Estimates from a network trained on simulations for real and hypothetical materials (not simulated directly):

With ML-r2SCAN, quasi-harmonic to first order, we obtain for Hf₄GaC₂Bi (P-6m2, #187) a mean linear thermal expansion at 300 K by r2SCAN of 7.9 10⁻⁶/K.

With ML-DFT (r2SCAN), we obtain for C₄H₁₄MnN₈O₆ (P-1, #2) (at T = 300 K) an isotopically pure lattice thermal conductivity of 1.88 W/(m K).

With ML-DFT (r2SCAN), we obtain for K3Ti6Po12Te23 (P4/mmm) a bulk modulus of 24.9 GPa.

Calculations on Hf₀.₅₅La₀.₂₉Sc₀.₁₆O₁.₇₇₅ glass with ML-r2SCAN with HSE06's shift (remark: a learned potential made the glass; this method failed a lab check) yield an estimated Tauc gap of 5.47 eV.

With ML-r2SCAN with HSE06 band edges, we obtain for Ag replacing Mg (Ag_Mg) in MgSiP₂ (I-42d, #122) (in the growth environment that most promotes this defect) (remark: further charges may be stable) a formation energy with Fermi level in mid gap of 0.78 eV.

Calculations on GaHg₂CuS₄ (I-4, #82) with ML-DFT (r2SCAN) yield a hole mass of 0.92 m_e.

Calculations on Br on the K site (Br_K) in K₅O₂Br₃ (P4/mbm, #127) with ML-hybrid DFT (HSE06) (remark: further charges may be stable) yield a transition level above valence band (+1/0) of 0.55 eV.

With ML-r2SCAN+rVV10, we obtain for a gadolinium indate (11-20)/Mg₄Nb₂O₉ (0001) junction (remark: this method failed a lab check) a work of separation of 1.71 J/m².

Calculations on Cu6RbVSe8 (P-4m2) with ML-DFT (r2SCAN) yield an estimated band gap of 0.00 eV.

With ML-r2SCAN+rVV10, we obtain for Li₂SbVO₆ (C2/m, #12) a formation energy of -2.17 eV per atom.

Calculations on GaVNbTaC₃ (R-3m, #166) with ML-DFT (r2SCAN) yield a resistivity at 300 K of 50 μΩ cm.

Calculations on Zn₃Mg₄S₁₀ (Pna2₁, #33) (at T = 300 K) with ML-DFT (r2SCAN) yield an isotopically pure lattice thermal conductivity of 2.85 W/(m K).

With ML-r2SCAN+rVV10, we obtain for Zr₂Y₂O₇ (221) (Fm-3m, #225) an ionization potential of 5.82 eV.

With ML-hybrid DFT (HSE06), we obtain for Ho₂O₂CN₂ (10-13) (P-3m1, #164) (from the bulk band edges) (remark: 4f levels left out) an ionization potential of 6.58 eV.

With ML-r2SCAN+rVV10, we obtain for a NaTmS₂ (10-14)/tin dioxide (100) junction (remark: this method failed a lab check) a work of separation of 0.78 J/m².

Calculations on ScAlGa2Co2Ir2 (Cmmm) with ML-DFT (r2SCAN) yield a shear modulus of 95 GPa.

Calculations on G-phase Ni₁₆Ta₆Ge₇ with ML-DFT (r2SCAN) yield a plasma frequency of 1.90 eV.

Calculations on Hg₉Cd₁₀Tl₆Th₃As₈Br₂₆ (C2/m, #12) with ML-r2SCAN+rVV10 yield a formation energy of -0.85 eV per atom.

With ML-r2SCAN and r2SCAN+rVV10, we obtain for HfNa₂SeS₂ (C2/m, #12) a static dielectric constant of 15.0.

Calculations on glassy Fe₀.₆₅Co₀.₂₅B₀.₁ with ML-DFT (r2SCAN) (remark: a learned potential made the glass) yield a formation energy of 0.06 eV/atom.

With ML-r2SCAN+rVV10, we obtain for amorphous Si56Ti26La18 oxynitride with 68% N (remark: a learned potential made the glass) a density of 4.06 g/cm³.

With ML-r2SCAN+rVV10, we obtain for the Ti-terminated aluminium diboride-structured titanium diboride (0001)/silver (111) interface (remark: this method failed a lab check) a work of separation of 3.38 J/m².

With ML-r2SCAN+rVV10, we obtain for amorphous Sb23W6Se71 (remark: a learned potential made the glass) a formation energy of -0.14 eV/atom.

Calculations on interstitial Ho in Ho3ScO6 (R-3) with ML-hybrid DFT (HSE06) (remark: further charges may be stable; 4f levels left out) yield a transition level above valence band (0/-1) of 5.73 eV.

With ML-r2SCAN with HSE06 band edges, we obtain for Si on Sc's site in BaSc2O(BO3)2 (R32) (in the growth that favours it most) (remark: further charges may be stable) a formation energy with Fermi level in mid gap of -0.17 eV.

Calculations on AlHfSiOxNy glass (Al:Hf:Si = 41:31:28, O:N = 79:21) with ML-DFT (r2SCAN) (remark: a learned potential made the glass) yield a static dielectric constant of 11.1.

Calculations on ScPd₃/silicon (001) with ML-r2SCAN with HSE06 band edges (remark: this method failed a lab check) yield an electron barrier of 0.47 eV.

With ML-r2SCAN with HSE06 band edges, we obtain for zirconium disilicide/c-BN (001) (remark: this method failed a lab check) an electron barrier of 3.22 eV.

Calculations on C₁₈H₁₄O₄ (P-1, #2) with ML-DFT (r2SCAN) yield an electronic permittivity by r2SCAN of 3.17.

Calculations on Zn₁₆Hg₈Mg₇BaSe₃₂ (P-42m, #111) with ML-HSEsol yield an estimated band gap of 1.80 eV.

Calculations on KNaLiCuCl4 (I222) with ML-r2SCAN+rVV10 yield a shear modulus of 10.0 GPa.

Calculations on InCo₂Np₂ (P4/mbm, #127) with ML-DFT (r2SCAN) yield an estimated band gap of 0.00 eV.